Surrogate-model predictions

3C-SiC (space group F-43m), vacancy-assisted diffusion of substitutional In on Si sites, q=-1 | surrogate r²SCAN | migration barrier: 4.79 eV